Learned estimates of DFT results (not calculations):

compound  symmetry  system  functional  result
Fe4Mg5  I4/mmm  -  ML-r²SCAN  states at the Fermi level 0.525 per eV per atom
K2Se3  Cmc21  at 300 K  ML-r2SCAN+rVV10  heat capacity weighted anharmonic linewidth percent of frequency 4.03